Task: estimate the ML-r2SCAN meta-GGA result for hexagonal Bi₂PTi (space group P6₃mc, no. 186).
Answer: dip reflectivity R_dip 49.9 %